Estimates for ideal, clean interfaces

According to ML-estimated r2SCAN+rVV10, Cmmm BiTi8O7(010) on Fd-3m NdMg2(111) has a work of separation of 1.88 J/m². At the ML-estimated r2SCAN+rVV10 level, CsCl-type TbZn (100) deposited on tetragonal Nb4O5 (100) shows a work of separation of 3.65 J/m². According to ML-estimated r2SCAN+rVV10, cubic LaH2 (111) deposited on trigonal TiTe2 (0001) has a work of separation of 1.25 J/m². At the ML-estimated r2SCAN+rVV10 level, Cr (110) on a CoSi2 (110) (fluorite structure) substrate (remark: this method has passed no lab check, and failed one on pairs that react) shows a work of separation of 4.07 J/m². At the ML-estimated r2SCAN+rVV10 level, Pa-3 CuS2(100) on P63/mmc AuSn(10-10) shows a work of separation of 0.78 J/m². At the ML-estimated r2SCAN+rVV10 level, P63/mmc Pt2Si3(0001) on R-3m Sb2Te3(0001) (remark: this method failed a lab check: work of separation) shows a work of separation of 0.82 J/m². According to ML-estimated r2SCAN+rVV10, orthorhombic PtO2 (010) deposited on trigonal CaI2 (0001) has a work of separation of 0.25 J/m². At the ML-estimated r2SCAN+rVV10 level, P63/mmc Be(0001) on R-3m B6P(0001) (remark: this method failed a lab check: work of separation) shows a work of separation of 3.38 J/m².